Output of a DFT surrogate for materials that may not exist (not first-principles results):

formula, theory, remark, density [g/cm3]
amorphous Te0.62Ge0.28Si0.1, ML-r2SCAN+rVV10, a learned potential made the glass, 5.08